At the ML-r²SCAN+rVV10 level, Ti6Si2BiO3 (C2/m) shows a resistivity times mean free path of 21 ×10⁻¹⁶ Ω m². According to ML-r²SCAN, Ag3Ni2Sc3 (No. 189) has a resistivity times mean free path of 14 ×10⁻¹⁶ Ω m². According to ML-r²SCAN, Sr3ReB4Ru9 (No. 74) has a resistivity times mean free path of 15 ×10⁻¹⁶ Ω m². At the ML-r²SCAN level, Rh2Hf2Pd (No. 127) shows a resistivity times mean free path of 15 ×10⁻¹⁶ Ω m². At the ML-r²SCAN level, FeVSi2 (No. 4) shows a resistivity times mean free path of 31 ×10⁻¹⁶ Ω m². At the ML-r²SCAN level, RuNb6Ti2 (No. 12) shows a resistivity times mean free path of 9 ×10⁻¹⁶ Ω m². At the ML-r²SCAN level, ZnScGe (No. 194) shows a resistivity times mean free path of 40 ×10⁻¹⁶ Ω m². According to ML-r²SCAN, Sc4SbAsN2 (No. 187) has a resistivity times mean free path of 17 ×10⁻¹⁶ Ω m². At the ML-r²SCAN level, LaCr4Mo5 (No. 123) shows a resistivity times mean free path of 17 ×10⁻¹⁶ Ω m². At the ML-r²SCAN level, Rh6IrCr5 (No. 71) shows a resistivity times mean free path of 11 ×10⁻¹⁶ Ω m². At the ML-r²SCAN level, LiZnCoB5Ru4 (P2) shows a resistivity times mean free path of 22 ×10⁻¹⁶ Ω m². According to ML-r²SCAN, GaAgPd14 (No. 38) has a resistivity times mean free path of 11 ×10⁻¹⁶ Ω m².